crystal  symmetry  case  method  remark  result
cubic Ag3 Bi1 La2 S6  No. 215  -  ML-r2SCAN shifted to the HSE06 gap+SOC  -  refractive index at 589 nm 3.7
tetragonal Al1 Cd1 Ga1 Se4  No. 82  -  ML-r2SCAN+rVV10  -  estimated least direct gap 2.3 eV
trigonal Cl6 Li1 Pu1 Tl1  No. 163  -  ML-r2SCAN+rVV10 shifted to the HSE06 gap  -  onset of direct absorption at 1 per μm 2.1 eV
MgCoRhS4  P1  (010) surface, from the bulk band edges  ML-DFT-r2SCAN  -  electron affinity 4.9 eV
hexagonal Hf1 Mn1 Zr1  No. 189  -  ML-DFT-r2SCAN  -  states at the Fermi level 0.8 per eV per atom
orthorhombic Ag1 Ba1 In4  No. 63  -  ML-DFT-r2SCAN  -  width of hyperbolic range 0.00 eV
trigonal Bi1 Fr3 Pa2 S9  No. 164  -  ML-DFT-r2SCAN  -  electron mass (in the ab plane) 1.0 m_e
monoclinic As2 O7 Sr2  No. 12  -  ML-DFT-r2SCAN  -  Poisson ratio 0.34
monoclinic Gd4 Ge3 O14 Sn1  No. 11  -  ML-r2SCAN shifted to the HSE06 gap  -  birefringence at long wavelengths 0.021
rhombohedral Ge1 Mg4 Ni3  No. 166  -  ML-DFT-r2SCAN  -  permittivity at 633 nm (ε2) 14
Rb4US5  I4/m  -  ML-r2SCAN+SOC  -  conduction spin splitting coefficient α 0.000 eV Å
hexagonal K1 Mn1 O9 P3  No. 188  -  ML-r2SCAN+U and HSE06  -  largest shear thickness coupling k2 0 %
film of Mg(0001) on YVO₄(110)  -  -  ML-r2SCAN+rVV10  this method failed a lab check  contact angle 66 degrees
cubic Ge1 Mn1 Pd2  No. 225  -  ML-DFT-r2SCAN  -  colour CIELAB (L*) 70
monoclinic Bi2 O2 S3 Sr2  No. 12  -  ML-r2SCAN+rVV10 and r2SCAN  -  electron Frohlich coupling 2.1
hexagonal C₄H₁₂IP  No. 186  -  ML-r2SCAN+rVV10  -  longitudinal sound speed 2.7 km/s
P2/c ScTaO4(110) on P63/mmc WSe2(0001)  -  -  ML-r2SCAN+rVV10  -  shortest distance across 3.0 Å
monoclinic In1 Li3 Mn2 O12 W3  No. 9  V_W center, in the growth regime where the defect forms most readily  ML-r2SCAN with HSE06 band edges  further charges may be stable  formation energy with Fermi level at valence band top (charge 0) 2.7 eV
AcIn4Ge2  P42/mnm  -  ML-DFT-r2SCAN  -  absorption of a small sphere in water (400 to 700 nm) 10 μm²/μm³
rhombohedral In3 Te22 Ti10 V2  No. 166  -  ML-DFT-r2SCAN  -  spin polarisation at Fermi level 22 %
rhombohedral C1 Mo2 S2  No. 166  -  ML-r2SCAN+rVV10  -  reflectance (dip in reflectance) 36 %
tetragonal Gd1 Os2 Se2  No. 139  -  ML-DFT-r2SCAN  -  reflectance (633 nm) 41 %
cubic Co3 Pd15 Ru2  No. 221  -  ML-DFT-r2SCAN  -  reflectance (650 nm) 71 %
monoclinic C₃H₅N₇O₅  No. 4  -  ML-r2SCAN+SOC  -  r2SCAN gap with the coupling 3.0 eV